ML-DFT-r2SCAN predicts that the (101) face of tetragonal Nd2SnO in I41/amd has a work function of 2.83 eV.
ML-DFT-r2SCAN gives orthorhombic ZrSn2 in Fddd a plasma frequency of 4.81 eV.
ML-r²SCAN+rVV10 with HSE06 band edges gives Sb2S3(100) (Pnma)/TlInS2(10-12) (P63/mmc), coincidence cell 2 a valence offset (film less substrate) of -0.45 eV.
ML-r²SCAN+rVV10 predicts that Sc4In9Sn3CS20 in C2/m has a shear modulus of 26.7 GPa.
ML-DFT-r2SCAN gives the (100) face of cubic Zr3ScO4 in Pm-3m a surface energy of 1.07 J/m2.
ML-DFT-PBEsol predicts that the (11-21) surface of Pb3O in P6222 has a surface energy of 0.29 J/m2.
ML-DFT-r2SCAN gives amorphous (ZnO)0.832(SiO2)0.116(Ga2O3)0.053 (remark: a learned potential made the glass) a static dielectric constant of 11.2.
an ML model of the study of a defect (r²SCAN, against HSE06's band edges, with one trapped carrier's self-interaction removed) gives Y on Mg's site in MgGeWN4 in R3 (remark: further charges may be stable) a defect's formation energy in mid-gap, under the growth that favours it of 0.89 eV.